# Output of a DFT surrogate for real and hypothetical materials (not calculations)

## chalcopyrite silver gallium telluride, at 300 K
ML-r²SCAN+rVV10 results
heat capacity weighted anharmonic linewidth percent of frequency: 3.37

## monoclinic Mg₂Mn₃Ag₅Se₁₅ (C2/c)
ML-r²SCAN+rVV10 results
vibrational free energy (50 K): 23.4 meV/atom

## tetragonal Rb₂Zn₁₁I₂O₁₉ (P4₂/mnm)
ML-DFT-r2SCAN results
r2SCAN gap without the coupling: 1.45 eV

## monoclinic Ta₄V₅Mo₄ (C2/m)
ML-DFT-r2SCAN results
lowest plasmon: 12.8 eV

## Ba2MgOsO6 (Fm-3m), (111) surface
ML-DFT-r2SCAN results
tensile surface stress averaged over directions: -0.53 N/m

## HfTe5 (Cmcm)
ML-r²SCAN+rVV10 results
density: 6.66 g/cm³

## Si11H16F2HgN4 (P-1)
ML-r²SCAN+SOC results
valence spin splitting: 0.00 meV

## Y5Zr2ScZnIr7 (P6/mmm)
ML-DFT-r2SCAN results
density: 10.9 g/cm³